Approximate values from a learned model for known or invented materials

ML-r2SCAN meta-GGA predicts that rhombohedral Hf2Cu8Si4Se7S7 (R3m) has a vibrational free energy (1000 K) of -373 meV/atom.

ML-r2SCAN+rVV10 gives hexagonal Rb2S2 (P-62m) a vibrational free energy (1000 K) of -494 meV/atom.